Estimated by a model fitted to DFT

With ML-predicted r2SCAN+rVV10, we obtain for Fm-3m Co2MnSi(111) on P21/c La2Si2O7(001) (remark: this method failed a lab check: work of separation) a work of separation of 1.43 J m⁻². Calculations on the TaSe3(001)/Rh2S3(010) interface with ML-predicted r2SCAN+rVV10 (remark: this method failed a lab check: work of separation) yield a work of separation of 0.56 J m⁻². With ML-predicted r2SCAN+rVV10, we obtain for a Sr(111) coating on KCl(001) (rock salt type) (remark: this method failed a lab check: a work of adhesion's change between two substrates) a work of separation of 0.21 J m⁻². Calculations on the TaS2(0001)/Cr3C2(100) interface with ML-predicted r2SCAN+rVV10 yield a work of separation of 2.59 J m⁻². Calculations on a Ce(001) coating on Nb2C(01−12) (anti-CdI2 type) with ML-predicted r2SCAN+rVV10 (remark: this method has passed no lab check, and failed one on pairs that react) yield a work of separation of 3.05 J m⁻². Calculations on the Pd2Si(10-10)/cubic HfO2(111) interface with ML-predicted r2SCAN+rVV10 (remark: this method failed a lab check: work of separation) yield a work of separation of 1.23 J m⁻². Calculations on the TiSe2(0001)/YIr2(111) interface with ML-predicted r2SCAN+rVV10 yield a work of separation of 2.12 J m⁻². With ML-predicted r2SCAN+rVV10, we obtain for the K2Te(110)/Cu2ZnSiTe4(001) interface a work of separation of 0.44 J m⁻². With ML-predicted r2SCAN+rVV10, we obtain for the MgS(100)/Ge4As2Te7(0001) interface a work of separation of 0.33 J m⁻². With ML-predicted r2SCAN+rVV10, we obtain for the YbIn(111)/ZrN(100) interface a work of separation of 1.66 J m⁻². Calculations on the LaGa2(10-11)/TaGe2(10-10) interface with ML-predicted r2SCAN+rVV10 yield a work of separation of 2.31 J m⁻². With ML-predicted r2SCAN+rVV10, we obtain for the AlP(111)A/Sb2Te3(0001) interface a work of separation of 0.33 J m⁻². Calculations on a Ce(001) coating on Si-terminated La2SiO5(010) (X1 oxyorthosilicate type) with ML-predicted r2SCAN+rVV10 (remark: this method failed a lab check: a work of adhesion's change between two substrates) yield a work of separation of 1.15 J m⁻². Calculations on I4/mmm In(001) on P21/c TaON(11-1) with ML-predicted r2SCAN+rVV10 (remark: this method failed a lab check: work of separation) yield a work of separation of 0.68 J m⁻². With ML-predicted r2SCAN+rVV10, we obtain for the TiN(100)/In4Se3(010) interface (remark: this method failed a lab check: work of separation) a work of separation of 0.46 J m⁻². With ML-predicted r2SCAN+rVV10, we obtain for a Pd(001) coating on PtSi(210) (MnP type) (remark: this method has passed no lab check, and failed one on pairs that react) a work of separation of 3.49 J m⁻². Calculations on the cubic CuI(110)/BaZnF4(010) interface with ML-predicted r2SCAN+rVV10 yield a work of separation of 0.36 J m⁻². Calculations on the Pt2Si3(0001)/Fe(100) interface with ML-predicted r2SCAN+rVV10 yield a work of separation of 3.87 J m⁻². With ML-predicted r2SCAN+rVV10, we obtain for P63/mmc NbSe2(0001) on P-6m2 MoC(10-10) a work of separation of 0.64 J m⁻². With ML-predicted r2SCAN+rVV10, we obtain for the Th(111)/NiAl(110) interface a work of separation of 2.83 J m⁻². Calculations on an Ag(111) coating on PtSi(111) (MnP type) with ML-predicted r2SCAN+rVV10 (remark: this method has passed no lab check, and failed one on pairs that react) yield a work of separation of 2.1 J m⁻². With ML-predicted r2SCAN+rVV10, we obtain for the FePd(101)/PrPt2(100) interface a work of separation of 3.14 J m⁻². With ML-predicted r2SCAN+rVV10, we obtain for the CaIn2P2(10-10)/CuBr(110) interface a work of separation of 0.41 J m⁻². Calculations on P63/mmc La(0001) on I41/amd Sn(101) with ML-predicted r2SCAN+rVV10 yield a work of separation of 2.3 J m⁻². With ML-predicted r2SCAN+rVV10, we obtain for the ZrN(100)/MoSi2(101) interface a work of separation of 2.38 J m⁻². With ML-predicted r2SCAN+rVV10, we obtain for Fm-3m Ag(110) on Pbam PbZrO3(001) (remark: this method failed a lab check: work of separation) a work of separation of 0.95 J m⁻². With ML-predicted r2SCAN+rVV10, we obtain for a Pb(111) coating on ZrN(001) (rock salt type) (remark: this method has passed no lab check, and failed one on pairs that react) a work of separation of 1.22 J m⁻². With ML-predicted r2SCAN+rVV10, we obtain for the Ar(110)/Na2Te(110) interface a work of separation of 0.1 J m⁻². Calculations on the PdSi(101)/TiAl(101) interface with ML-predicted r2SCAN+rVV10 yield a work of separation of 3.05 J m⁻². With ML-predicted r2SCAN+rVV10, we obtain for the Au(111)/Ta(110) interface a work of separation of 4.09 J m⁻². With ML-predicted r2SCAN+rVV10, we obtain for the Ta(100)/Pt(100) interface a work of separation of 5.78 J m⁻². Calculations on the FeAs2(001)/SrZnO2(001) interface with ML-predicted r2SCAN+rVV10 yield a work of separation of 1.56 J m⁻².